Estimates from a network trained on simulations for real and hypothetical materials:

Within ML-HSE06, BaSr3O8 (space group Cmmm) is found to have an electronic permittivity of 3.08.
AcSc3(BO3)4 (space group R32) was studied in ML-r²SCAN, where its electronic permittivity equals 3.45.
Within ML-r²SCAN, CaTbF4 (space group P3m1) is found to have an electronic permittivity by r2SCAN of 3.29.
Lu3B5O12 (space group Pmna) was studied in ML-HSE06, where its electronic permittivity equals 3.30.
Zn2MgP2 (space group P4_2/nmc) was studied in ML-r²SCAN, where its electronic permittivity equals 10.4.
Within ML-HSE06, Ca2ZnAsN (space group P21/m) is found to have an electronic permittivity of 7.33.
Within ML-r²SCAN, RhSc3O6 (space group Ia-3) is found to have an electronic permittivity of 5.38.
RbBaTiTaO6 (space group P63/mmc) was studied in ML-r²SCAN, where its electronic permittivity equals 4.83.
Within ML-HSE06, As (space group P-1) is found to have an electronic permittivity of 9.6.
Within ML-r2SCAN and r2SCAN+rVV10, LiCN (space group Pnma) is found to have an electronic permittivity of 2.10.
Pr4TiMn2PtO12 (space group Pmm2) was studied in ML-HSE06, where its electronic permittivity equals 5.13.
Within ML-r²SCAN, C9H12N6O5 (space group C2) is found to have an electronic permittivity of 2.80.
Pd2Cu4BaCl2O6 (space group P-1) was studied in ML-HSE06, where its electronic permittivity equals 4.80.
Within ML-r2SCANh, Al4Sc2O9 (space group P-3c1) is found to have an electronic permittivity of 3.51.
MnFeIn2O6 (space group Pmmn) was studied in ML-HSE06, where its electronic permittivity equals 4.94.
Bi2CaS2F4 (space group I4/mmm) was studied in ML-r²SCAN, where its electronic permittivity by r2SCAN equals 6.54.
Na3Ag3Lu4O9 (space group P21/m) was studied in ML-HSE06, where its electronic permittivity equals 3.71.
Within ML-HSE06, AgFeSe2 (space group I-42d) is found to have an electronic permittivity of 8.7.
Within ML-r²SCAN, Ba2Cd2O2SeS (space group P3m1) is found to have an electronic permittivity of 4.82.
Cr2MnTiO6 (space group R3) was studied in ML-HSE06, where its electronic permittivity equals 5.45.
Within ML-HSE06, Sc5TlS8 (space group C2/m) is found to have an electronic permittivity of 6.44.
Within ML-r2SCAN and r2SCAN+rVV10, In8TeSe3S4 (space group P1) is found to have an electronic permittivity of 7.66.
SnHgCs2Se4 (space group I-42m) was studied in ML-r²SCAN, where its electronic permittivity by r2SCAN equals 5.30.
Fr3NiBr5 (space group I4/mcm) was studied in ML-r2SCAN+U+rVV10 and HSE06, where its electronic permittivity equals 2.95.
Within ML-r²SCAN, ULa2O6 (space group Immm) is found to have an electronic permittivity of 5.35.
TmKS2 (space group R-3m) was studied in ML-HSE06, where its electronic permittivity equals 4.35.
Within ML-HSE06, V4I2Se13 (space group P1) is found to have an electronic permittivity of 8.2.
Within ML-r²SCAN, FrCsMo2O7 (space group R-3) is found to have an electronic permittivity of 2.77.
Cd2MgTe2Se (space group I41/a) was studied in ML-r2SCAN and r2SCAN+rVV10, where its electronic permittivity equals 6.04.
Within ML-HSE06, Mg6B14S13Br2O13 (space group P-1) is found to have an electronic permittivity of 3.24.
PdCuKO2 (space group Imma) was studied in ML-r²SCAN, where its electronic permittivity equals 5.13.
NdKSiSe4 (space group P2_1) was studied in ML-HSE06, where its electronic permittivity equals 4.92.